These calculated values have been blurred a little, so none is exact

At the approximate DFT-HSE06 level, N on O's site next to Zr on La's site in hexagonal La2O3 (space group P-3m1) (remark: the host may rearrange around N_O–Zr_La(+6); N_O–Zr_La(+6) may not be converged; the host may rearrange around N_O(+5); N_O(+5) may not be converged) shows a binding energy (positive = bound) for N_O^••••• + Zr_La^• ⇌ (N_O-Zr_La)^•••••• of 0.33 eV.